Estimates from a network trained on simulations for possibly hypothetical materials (not first-principles results)

- orthorhombic SrSnS3 (space group Pnma, orthorhombic), In substitutional on Sn (InSn), in the growth that favours it most: ML-r²SCAN with HSE06 band edges (remark: further charges may be stable) defect formation energy at mid-gap 0.49 eV
- tetragonal GaRhTaO6 (space group P4_2nm, tetragonal), Ta monovacancy (VTa), in the growth that favours it most: ML-r²SCAN with HSE06 band edges (remark: further charges may be stable) defect formation energy at mid-gap 5.68 eV
- triclinic LaTaBPO9 (space group P-1, triclinic), Ta self-interstitial (Ta_i), in the growth that favours it most: ML-r²SCAN with HSE06 band edges (remark: further charges may be stable) defect formation energy at mid-gap 3.47 eV
- tetragonal double perovskite Sr2GaSbO6, Li substitutional on Sr (LiSr), in the growth that favours it most: ML-r²SCAN with HSE06 band edges (remark: further charges may be stable) defect formation energy at mid-gap 2.12 eV
- rhombohedral MgTe6O13 (space group R-3, rhombohedral), N substitutional on O (NO), in the growth that favours it most: ML-r²SCAN with HSE06 band edges (remark: further charges may be stable) defect formation energy at mid-gap 2.87 eV
- monoclinic magnesium pyrovanadate (space group C2/m, monoclinic), interstitial H (H_i), in the growth that favours it most: ML-r²SCAN with HSE06 band edges (remark: further charges may be stable) defect formation energy at mid-gap -0.22 eV
- rhombohedral copper(I) gallium oxide (space group R-3m, rhombohedral), interstitial Co (Co_i), in the growth that favours it most: ML-r²SCAN with HSE06 band edges (remark: further charges may be stable) defect formation energy at mid-gap 3.62 eV
- orthorhombic HoCuS2 (space group Pnma, orthorhombic), Mg substitutional on Ho (MgHo), in the growth that favours it most: ML-r²SCAN+rVV10 with HSE06 band edges (remark: further charges may be stable) defect formation energy at mid-gap 0.01 eV
- monoclinic Na3Tm2SbSe6 (space group C2/m, monoclinic), Sb on the Tm site (SbTm), in the growth that favours it most: ML-r²SCAN+rVV10 with HSE06 band edges (remark: further charges may be stable) defect formation energy at mid-gap 0.02 eV
- orthorhombic Sr3AlAs3 (space group Cmce, orthorhombic), Sr on the Al site (SrAl), in the growth that favours it most: ML-r²SCAN+rVV10 with HSE06 band edges (remark: further charges may be stable) defect formation energy at mid-gap 1.76 eV
- orthorhombic Hf2ZrO6 (space group Pmmm, orthorhombic), Ti substitutional on Hf (TiHf): an ML model of the study of a defect (r²SCAN, against HSE06's band edges) (remark: further charges may be stable) formation energy of the defect with the Fermi level at mid-gap, under growth conditions that favour it 0.70 eV
- ZnO (space group F-43m), Li on Zn's site, in the growth that favours it most: ML-r²SCAN with HSE06 band edges (remark: further charges may be stable) defect formation energy at mid-gap 0.83 eV
- monoclinic CsPa3O2N4 (space group C2/c, monoclinic), interstitial K (K_i): an ML model of the study of a defect (r²SCAN, against HSE06's band edges) (remark: further charges may be stable) formation energy of the defect with the Fermi level at mid-gap, under growth conditions that favour it 1.87 eV
- monoclinic La2O2(O2) (space group C2/m, monoclinic), Mg substitutional on La (MgLa): an ML model of the study of a defect (r²SCAN, against HSE06's band edges, with one trapped carrier's self-interaction removed) (remark: further charges may be stable) formation energy of the defect with the Fermi level at mid-gap, under growth conditions that favour it 0.84 eV
- rhombohedral Lu6TeO12 (space group R-3, rhombohedral), Al substitutional on Te (AlTe), in the growth that favours it most: ML-r²SCAN with HSE06 band edges (remark: further charges may be stable) defect formation energy at mid-gap 1.88 eV
- tetragonal CaHg2ZnTe4 (space group I-4, tetragonal), Zn monovacancy (VZn), in the growth that favours it most: ML-r²SCAN+rVV10 with HSE06 band edges (remark: further charges may be stable) defect formation energy at mid-gap 0.93 eV
- tetragonal Sr2RhTaO6 (space group I4/m, tetragonal), Rh monovacancy (VRh), in the growth that favours it most: ML-r²SCAN with HSE06 band edges (remark: further charges may be stable) defect formation energy at mid-gap 0.89 eV
- S (space group Fd-3m), Mn on S's site: an ML model of the study of a defect (r²SCAN, against HSE06's band edges) (remark: further charges may be stable) formation energy of the defect with the Fermi level at mid-gap, under growth conditions that favour it 2.27 eV
- BiPO4 (space group I41/amd), interstitial P, in the growth that favours it most: ML-r²SCAN with HSE06 band edges (remark: further charges may be stable) defect formation energy at mid-gap 4.29 eV
- monoclinic Ba2LaBiO6 (space group C2/m, monoclinic), Sb substitutional on Bi (SbBi), in the growth that favours it most: ML-r²SCAN with HSE06 band edges (remark: further charges may be stable) defect formation energy at mid-gap -0.11 eV
- SiSbAs (space group Pbam), interstitial H: an ML model of the study of a defect (r²SCAN+rVV10, against HSE06's band edges) (remark: further charges may be stable) formation energy of the defect with the Fermi level at mid-gap, under growth conditions that favour it 1.57 eV
- orthorhombic CuGaTeSe (space group I2_12_12_1, orthorhombic), Ge substitutional on Ga (GeGa): an ML model of the study of a defect (r²SCAN+rVV10, against HSE06's band edges) (remark: further charges may be stable) formation energy of the defect with the Fermi level at mid-gap, under growth conditions that favour it 0.74 eV
- monoclinic Cu2CdSnTe3S (space group Cm, monoclinic), N substitutional on S (NS), in the growth that favours it most: ML-r²SCAN+rVV10 with HSE06 band edges (remark: further charges may be stable) defect formation energy at mid-gap 2.60 eV
- tetragonal zirconium oxide, Mn substitutional on Zr (MnZr), in the growth that favours it most: ML-r²SCAN with HSE06 band edges (remark: further charges may be stable) defect formation energy at mid-gap 0.86 eV
- rhombohedral silver bismuth sulphide (space group R-3m, rhombohedral), N substitutional on S (NS), in the growth that favours it most: ML-r²SCAN with HSE06 band edges (remark: further charges may be stable) defect formation energy at mid-gap 3.08 eV
- LaGeBO5 (space group P31), Ti on Ge's site, in the growth that favours it most: ML-r²SCAN with HSE06 band edges (remark: further charges may be stable) defect formation energy at mid-gap 0.49 eV
- Ag2CdTcO4 (space group Cm), Cd vacancy, in the growth that favours it most: ML-r²SCAN with HSE06 band edges (remark: further charges may be stable) defect formation energy at mid-gap 1.54 eV
- AlAs (space group P42/mnm), Sn on As's site, in the growth that favours it most: ML-r²SCAN with HSE06 band edges (remark: further charges may be stable) defect formation energy at mid-gap 1.44 eV
- monoclinic antimony(III) sulfide (space group C2/m, monoclinic), Te substitutional on Sb (TeSb), in the growth that favours it most: ML-r²SCAN+rVV10 with HSE06 band edges (remark: further charges may be stable) defect formation energy at mid-gap 0.49 eV
- monoclinic In14Mo5O36 (space group C2, monoclinic), In on the Mo site (InMo), in the growth that favours it most: ML-r²SCAN with HSE06 band edges (remark: further charges may be stable) defect formation energy at mid-gap 4.52 eV
- trigonal NaTl3Mo2O8 (space group P-3m1, trigonal), Nb substitutional on Mo (NbMo): an ML model of the study of a defect (r²SCAN+rVV10, against HSE06's band edges) (remark: further charges may be stable) formation energy of the defect with the Fermi level at mid-gap, under growth conditions that favour it 1.12 eV
- InGa2Sb3 (space group Cc), interstitial H, in the growth that favours it most: ML-r²SCAN+rVV10 with HSE06 band edges (remark: further charges may be stable) defect formation energy at mid-gap 1.91 eV